According to ML-DFT (r2SCAN), Sr3Al4Sn2 in P-62m, #189 has a Poisson's ratio of 0.255.
At the ML-DFT (r2SCAN) level, MgGa5V6 in C2/m, #12 shows a Poisson's ratio of 0.235.
At the ML-DFT (r2SCAN) level, Ni3WRu2 in P4/mmm, #123 shows a Poisson's ratio of 0.310.
According to ML-r²SCAN+U, Ba2CaPuO6 in C2/m, #12 has a Poisson's ratio of 0.319.
At the ML-DFT (r2SCAN) level, ZrScTiIr9 in P4/mmm, #123 shows a Poisson's ratio of 0.271.
According to ML-DFT (r2SCAN), MgRh3Si2 in Imma, #74 has a Poisson's ratio of 0.303.
At the ML-DFT (r2SCAN) level, Rh2Sn in Pnma, #62 shows a Poisson's ratio of 0.346.
At the ML-DFT (r2SCAN) level, BaLa3Cu6Se2S8 in P3m1, #156 shows a Poisson's ratio of 0.324.
According to ML-DFT (r2SCAN), Sc2Os5B4 in Pbam has a Poisson's ratio of 0.260.
According to ML-r²SCAN+rVV10, Al2Te2S in Imm2, #44 has a Poisson's ratio of 0.235.
At the ML-DFT (r2SCAN) level, La3Hf2Pd2Ca4 in Immm, #71 shows a Poisson's ratio of 0.294.
According to ML-DFT (r2SCAN), Nb5Si3B in P6_3/mcm, #193 has a Poisson's ratio of 0.231.
At the ML-DFT (r2SCAN) level, Ca8RhZn2 in P3m1, #156 shows a Poisson's ratio of 0.319.
At the ML-DFT (r2SCAN) level, MgNi4Au3 in Amm2, #38 shows a Poisson's ratio of 0.347.
At the ML-DFT (r2SCAN) level, Sc5TiAu6 in Immm, #71 shows a Poisson's ratio of 0.355.
According to ML-r²SCAN+rVV10, La9Lu5O5 in C2/m, #12 has a Poisson's ratio of 0.253.
At the ML-DFT (r2SCAN) level, CaYMgAg in P4mm, #99 shows a Poisson's ratio of 0.284.
At the ML-DFT (r2SCAN) level, Sc2Pd9Pt in P4/mmm shows a Poisson's ratio of 0.346.
According to ML-DFT (r2SCAN), MnCoH3 in Cmcm has a Poisson's ratio of 0.252.
According to ML-DFT (r2SCAN), La3GaCo3 in Imm2 has a Poisson's ratio of 0.376.
According to ML-r²SCAN+rVV10, Mn2TaSe6 in C2/m, #12 has a Poisson's ratio of 0.274.
At the ML-DFT (r2SCAN) level, CdInSi2Se4 in P321, #150 shows a Poisson's ratio of 0.276.
At the ML-DFT (r2SCAN) level, TiCo2Ga in Ama2, #40 shows a Poisson's ratio of 0.262.
According to ML-DFT (r2SCAN), CrW4Mo5 in P4/mmm, #123 has a Poisson's ratio of 0.295.